# Properties predicted by machine learning (not simulated directly)

With ML-r2SCAN, we obtain for Ag1 Cs4 F5 [P6$_{3}$/mmc] a hole density of states mass of 24.2 m_e.
With ML-r2SCAN, we obtain for post-perovskite calcium stannate a hole density of states mass of 6.2 m_e.
With ML-r2SCAN+rVV10, we obtain for S1 Sb1 Sm1 [Pnma] a hole density of states mass of 0.86 m_e.
Calculations on Br5 Cs3 Zn1 [I4/mcm] with ML-r2SCAN+rVV10 yield a hole density of states mass of 5.2 m_e.
Calculations on C$_{13}$H$_{7}$BrF$_{3}$NO$_{2}$S [P$\bar{1}$] with ML-r2SCAN+rVV10 yield a hole density of states mass of 8.5 m_e.
With ML-r2SCAN+rVV10, we obtain for Cl18 Cs1 Np3 Rb2 [P$\bar{1}$] a hole density of states mass of 9.8 m_e.
Calculations on H1 Hf1 N1 [P6/m] with ML-r2SCAN yield a hole density of states mass of 0.83 m_e.
Calculations on Ca6Er2Nb2Fe4CuO20 [P21/c] with ML-r2SCAN yield a hole density of states mass of 6.5 m_e.
Calculations on Ag1 O5 P1 Pb1 [C2/c] with ML-r2SCAN yield a hole density of states mass of 7.4 m_e.
With ML-r2SCAN+U, we obtain for F5 Ir1 Sb1 [C2/c] a hole density of states mass of 5.4 m_e.
Calculations on Ba1 Cu1 H5 [Cc] with ML-r2SCAN yield a hole density of states mass of 1.91 m_e.
Calculations on Cr15 Mo1 O88 Ta16 [R3m] with ML-r2SCAN+rVV10 yield a hole density of states mass of 9.8 m_e.
Calculations on F6 Hg1 Rb1 Sc1 [P312] with ML-r2SCAN yield a hole density of states mass of 23.6 m_e.
With ML-r2SCAN+U, we obtain for K3Mg14CoCu2O18 [P-1] a hole density of states mass of 9.4 m_e.
Calculations on B9 Mg1 Na1 O15 [R3c] with ML-r2SCAN yield a hole density of states mass of 15.6 m_e.
With ML-r2SCAN+rVV10, we obtain for Ge20 H40 N6 O6 Pd1 [P$\bar{1}$] a hole density of states mass of 5.5 m_e.